Surrogate-model predictions

crystal; functional; remark; work of interfacial separation [J/m²]
Pd(100)/MgPSe3(0001); surrogate r2SCAN+rVV10; this method failed a lab check: work of separation; 1.4
P6/mmm YCu5(0001) on P41212 SiO2(101); surrogate r2SCAN+rVV10; this method failed a lab check: work of separation; 1.5
HfSi2(010)/Nb3Se4(10-10); surrogate r2SCAN+rVV10; -; 1.57
RbN3(112)/As2S3(010); surrogate r2SCAN+rVV10; -; 0.26